Compound & Symmetry & Case & Method & Lattice thermal conductivity (c) [W/(m K)] \\
\hline
CaLaInRuO6 & Pc, monoclinic & T/K = 300 & ML-r2SCAN & 4.2 \\
Ca4Ti3O10 & I4/mmm, tetragonal & T/K = 300 & ML-r2SCAN & 2.20 \\
Bi4MgTe7 & P-3m1, trigonal & T/K = 300 & ML-r2SCAN & 0.53 \\
Al2AsPO6 & P1, triclinic & T/K = 300 & ML-r2SCAN & 7.0 \\
fergusonite CaMoO4 & - & T/K = 300 & ML-r2SCAN+rVV10 & 3.9 \\
KRbMg6Ru3Cl24 & P21/m, monoclinic & T/K = 300 & ML-r2SCAN+rVV10 & 0.56 \\
Mg4Se3O & Pmn21 & at 300 K & ML-r2SCAN+rVV10 & 8.5 \\
MgAg2SnGe2Se6S6 & P-1 & at 300 K & ML-r2SCAN+rVV10 & 0.58 \\